Surrogate-model predictions for possibly hypothetical materials (not calculations).

Calculations on hexagonal Si3N4(11-20) deposited on cubic K2S(110) with ML-r2SCAN+rVV10 yield an interface dipole potential of 2.80 eV. Calculations on rhombohedral Bi2Se3(0001) deposited on tetragonal SrBr2(110) with ML-r2SCAN+rVV10 yield an interface dipole potential of -0.09 eV. With ML-r2SCAN+rVV10, we obtain for trigonal Ti2O(10-10) deposited on orthorhombic Ta3N5(110) an interface dipole potential of -0.65 eV. With ML-r2SCAN+rVV10, we obtain for tetragonal ZnGeAs2(100) deposited on cubic NaBr(100), lattice match 3 an interface dipole potential of 0.32 eV. Calculations on orthorhombic SiB3(110) deposited on orthorhombic SiS2(010), lattice match 2 with ML-r2SCAN+rVV10 yield an interface dipole potential of 0.18 eV. Calculations on P-3m1 SrMg2Sb2(10-11) on R-3m B6As(10-11), fit 2 with ML-r2SCAN+rVV10 yield an interface dipole potential of -2.11 eV. With ML-r2SCAN+rVV10, we obtain for cubic Li3NbO4(110) deposited on orthorhombic CaPtO3(010) an interface dipole potential of 0.49 eV. Calculations on Fm-3m Na2Se(111) on C2221 BaNb2O6(021) with ML-r2SCAN+rVV10 yield an interface dipole potential of -0.49 eV. With ML-r2SCAN+rVV10, we obtain for orthorhombic PtSi(101) deposited on hexagonal CdS(0001)A an interface dipole potential of 0.37 eV. Calculations on hexagonal BeO(10-10) deposited on cubic RbAu(100) with ML-r2SCAN+rVV10 yield an interface dipole potential of 0.44 eV. With ML-r2SCAN+rVV10, we obtain for cubic CaF2(111) deposited on orthorhombic Ca2Si(100) an interface dipole potential of -0.51 eV. With ML-r2SCAN+rVV10, we obtain for cubic LaBi(100) deposited on tetragonal InGaAs2(100) [zincblende (110)] an interface dipole potential of -0.68 eV. With ML-r2SCAN+rVV10, we obtain for cubic Ca(111) deposited on orthorhombic ScAlN2(100) [wurtzite (11-20)] an interface dipole potential of 0.46 eV. Calculations on cubic Li2S(110) deposited on trigonal La2O2S(0001), lattice match 3 with ML-r2SCAN+rVV10 yield an interface dipole potential of 0.71 eV. Calculations on hexagonal Ba4Ta2O9(0001) deposited on rhombohedral RbTbSe2(0001) with ML-r2SCAN+rVV10 yield an interface dipole potential of 0.78 eV. Calculations on cubic ZnSe(110) deposited on monoclinic TaON(100) with ML-r2SCAN+rVV10 yield an interface dipole potential of -0.06 eV.